## PuIrPtO6 (C2221)
ML-DFT (r2SCAN) results
cohesive energy including spin-orbit coupling: 5.14 eV per atom